Estimates for ideal, clean interfaces

## Pa-3 PdAs2(100) on Fd-3m LaRh2(100)
ML-estimated r²SCAN+rVV10 results
work of separation: 2.77 J/m²

## Ag₃Sn(100)/zinc selenide (110)
ML-estimated r²SCAN+rVV10 results
remark: this method failed a lab check: work of separation
work of separation: 0.58 J/m²

## zirconium pentatelluride (010)/barium tritelluride (100)
ML-estimated r²SCAN+rVV10 results
remark: this method failed a lab check: work of separation
work of separation: 0.23 J/m²

## ZrIr₃(111)/rhombohedral alumina(0001)
ML-estimated r²SCAN+rVV10 results
remark: this method failed a lab check: work of separation
work of separation: 2.11 J/m²

## molybdenum diboride (101̄4)/lanthanum scandate (001)
ML-estimated r²SCAN+rVV10 results
remark: this method failed a lab check: work of separation
work of separation: 2.03 J/m²

## titanium digermanide (111)/magnesium(101̄0)
ML-estimated r²SCAN+rVV10 results
work of separation: 1.58 J/m²

## niobium(110)/scandium dodecaboride (111)
ML-estimated r²SCAN+rVV10 results
work of separation: 6.98 J/m²

## Pm-3m Sr3BiN(110) on P-4m2 CdZnTe2(112) [zincblende (110)]
ML-estimated r²SCAN+rVV10 results
work of separation: 0.7 J/m²

## gold(111)/FeNi₃(100)
ML-estimated r²SCAN+rVV10 results
work of separation: 3.55 J/m²

## BaNb₇O₉(001)/yttrium sesquicarbide (100)
ML-estimated r²SCAN+rVV10 results
work of separation: 1.77 J/m²

## Pt₂Ge₃(100)/praseodymium oxyiodide (001)
ML-estimated r²SCAN+rVV10 results
remark: this method failed a lab check: work of separation
work of separation: 0.37 J/m²

## Im-3m Na(100) on Pm-3n Nb3Te(100)
ML-estimated r²SCAN+rVV10 results
work of separation: 1.11 J/m²

## P6/mmm LaZn5(11-21) on Fm-3m Ag(110)
ML-estimated r²SCAN+rVV10 results
work of separation: 2.09 J/m²

## P-3m1 Ti2O(10-10) on P4/mmm CoPt(100)
ML-estimated r²SCAN+rVV10 results
work of separation: 5.07 J/m²

## iron(100)/silicon carbide (100) (F4̄3m)
ML-estimated r²SCAN+rVV10 results
remark: this method failed a lab check: work of separation
work of separation: 5.99 J/m²

## hafnium(0001)–cobalt disilicide (110) (fluorite type) interface
ML-estimated r²SCAN+rVV10 results
remark: this method has passed no lab check, and failed one on pairs that react
work of separation: 4.47 J/m²

## dimolybdenum carbide (101)/barium trisulfide (100)
ML-estimated r²SCAN+rVV10 results
remark: this method failed a lab check: work of separation
work of separation: 2.49 J/m²

## lanthanum monosulfide (100)/lead(100)
ML-estimated r²SCAN+rVV10 results
work of separation: 0.95 J/m²

## strontium orthotitanate (001)/cubic cadmium selenide (100)
ML-estimated r²SCAN+rVV10 results
work of separation: 0.64 J/m²

## nickel monosilicide (011)/calcium chromate (110)
ML-estimated r²SCAN+rVV10 results
remark: this method failed a lab check: work of separation
work of separation: 1.7 J/m²

## Im-3m Cr(100) on Fm-3m K2PtCl6(100)
ML-estimated r²SCAN+rVV10 results
remark: this method failed a lab check: work of separation
work of separation: 1.32 J/m²

## Bi₂Te₂Se(0001)/argon(111)
ML-estimated r²SCAN+rVV10 results
work of separation: 0.15 J/m²

## hafnium digermanide (010)/magnesium(0001)
ML-estimated r²SCAN+rVV10 results
work of separation: 1.96 J/m²

## P-3m1 Sb2Te(0001) on P63/mmc Ta4AlC3(0001)
ML-estimated r²SCAN+rVV10 results
work of separation: 1.83 J/m²